Q: What does ML-r2SCAN give for a (0001) slab of GdPt₂Sn in P6₃/mmc, no. 194?
A: The specific surface energy is 1.33 J m⁻².